Rough figures, taken from calculations and perturbed at random

formula & symmetry & case & functional & remark & result \\
\hline
2H-WS2 & P63/mmc & N on S's site next to a vacancy of S & approximate hybrid DFT (HSE06) & - & (-/0) defect level below the bottom of the conduction band 1.44 eV \\
hafnon (HfSiO$_4$) & - & P$_{Si}$-V$_{Si}$ pair & approximate hybrid DFT (HSE06) & P_Si–v_Si(+1) can rearrange into a lower defect; P_Si–v_Si can rearrange into a lower defect & (0/+) defect level below the bottom of the conduction band 4.9 eV \\
C & Fd-3m & B on C's site next to interstitial C & approximate hybrid DFT (HSE06) & - & (0/+) defect level below the bottom of the conduction band 4.28 eV \\
α-quartz SiO2 & P3221 & B on Si's site next to N on O's site & approximate hybrid DFT (HSE06) & - & (2-/-) defect level below the bottom of the conduction band 2.19 eV \\
bixbyite Sc$_2$O$_3$ & - & F$_{O}$-V$_{O}$ pair & approximate hybrid DFT (HSE06) & - & (2+/3+) defect level below the bottom of the conduction band 2.67 eV \\
4H-SiC & - & Ge$_{Si}$-C$_{i}$ pair & approximate hybrid DFT (HSE06) & - & (0/+) defect level below the bottom of the conduction band 1.64 eV \\
cubic Cu$_2$O (copper oxide) & Pn-3m, No. 224 & N$_{O}$ center & approximate hybrid DFT (HSE06) & - & (-/0) defect level below the bottom of the conduction band 1.67 eV \\
monoclinic HfO$_2$ & P2$_1$/c, No. 14 & Zr$_{Hf}$-Cu$_{i}$ pair & approximate hybrid DFT (HSE06) & - & (+/2+) defect level below the bottom of the conduction band 3.08 eV \\
wurtzite AlN & P6$_3$mc, No. 186 & C$_{N}$-Zr$_{Al}$ pair & approximate hybrid DFT (HSE06) & C_N–Zr_Al(+4) may not be converged & (3+/4+) defect level below the bottom of the conduction band 5.35 eV \\
beta-Ga$_2$O$_3$ & - & Li$_{Ga}$-N$_{O}$ pair & approximate hybrid DFT (HSE06) & - & (2-/0) defect level below the bottom of the conduction band 1.9 eV \\
baddeleyite (ZrO$_2$) & - & Ti$_{Zr}$-V$_{Zr}$ pair & approximate hybrid DFT (HSE06) & the host may rearrange around Ti_Zr–v_Zr(-2); Ti_Zr–v_Zr can rearrange into a lower defect & (4-/2-) defect level below the bottom of the conduction band 3.36 eV \\
InGaZnO4 & P2/m & vacancy of O next to a vacancy of Zn, an ordered alloy & approximate hybrid DFT (HSE06) & - & (+/2+) defect level below the bottom of the conduction band 3.06 eV \\